{"compound": "Sn7Zn8CaSr2", "space_group": "P4/mmm, no. 123", "system": "neutral V_{Sr}, in the strontium-rich limit", "method": "ML-r2SCAN", "formation energy [eV]": 2.43}
{"compound": "Zr3Cu4Ga", "space_group": "P4/mmm", "system": "(103) surface", "method": "ML-r2SCAN", "work function [eV]": 3.91}
{"compound": "ZnSe2", "space_group": "Pa-3", "system": "at 300 K", "method": "ML-r2SCAN", "isotopically pure lattice thermal conductivity [W/(m K)]": 1.48}
{"compound": "F-43m HoAuSn(100)/R-3m KErTe2(10-14) heterostructure", "method": "ML-r2SCAN+rVV10 with HSE06 band edges", "remark": "4f levels left out", "valence offset (film less substrate) [eV]": 1.43}
{"compound": "amorphous Zr48Fe27Hf25", "method": "ML-r2SCAN", "remark": "a learned potential made the glass", "density [g/cm³]": 8.85}
{"compound": "Fm-3m LaN(100) on P-3m1 HfTe2(0001)", "method": "ML-r2SCAN+rVV10", "remark": "this method failed a lab check", "work of separation [J/m²]": 0.64}
{"compound": "Al9Rh2", "space_group": "P21/c, no. 14", "system": "pair of Al_Rh and Rh_Al antisite defects, charge: 0", "method": "ML-r2SCAN", "energy to exchange two nearby atoms [eV]": 2.10}
{"compound": "Pd(111) coating on AlN(10−10)", "method": "ML-r2SCAN+rVV10 with HSE06 band edges", "electron barrier [eV]": 3.57}
{"compound": "WLu2O6", "space_group": "P212121, no. 19", "system": "H_{i}", "method": "ML-DD-RSH-CAM", "remark": "further charges may be stable", "transition level above valence band (+1/0) [eV]": 4.66}
{"compound": "Ir5Ca", "space_group": "P6/mmm, no. 191", "method": "ML-PBEsol", "bulk modulus [GPa]": 242}
{"compound": "Fddd Ag2SO4(001) on Pa-3 ZnSe2(100)", "method": "ML-r2SCAN+rVV10", "remark": "this method failed a lab check", "work of separation [J/m²]": 0.65}
{"compound": "Mg2SbN3", "space_group": "Imm2, no. 44", "method": "ML-r2SCAN", "formation energy [eV/atom]": -0.51}